Machine-learning estimates for known or invented materials (not calculations):

ML-r2SCAN+rVV10 run on monoclinic BCoS4Sb [P2_1] finished: isochoric specific heat at 298 K = 0.463 J/(g K)
ML-DFT-r2SCAN run on BaZnSn2 [P4/nmm] finished: isochoric specific heat at 298 K = 0.223 J/(g K)
ML-r2SCAN+rVV10 run on MnN4H8Cl2 [C2/m] finished: isochoric specific heat at 298 K = 0.945 J/(g K)
ML-DFT-r2SCAN run on ScTa3N6 [Pmc21] finished: isochoric specific heat at 298 K = 0.272 J/(g K)
ML-r2SCAN+rVV10 run on orthorhombic Cs2S4Zn3 [Ibam] finished: isochoric specific heat at 298 K = 0.359 J/(g K)
ML-r2SCAN+rVV10 run on Sr3ON4 [I4/mmm] finished: isochoric specific heat at 298 K = 0.488 J/(g K)
ML-DFT-r2SCAN run on LaAlSiPt2S5 [Pnma] finished: isochoric specific heat at 298 K = 0.292 J/(g K)
ML-r2SCAN+U run on spinel Mn2O4Zn finished: isochoric specific heat at 298 K = 0.555 J/(g K)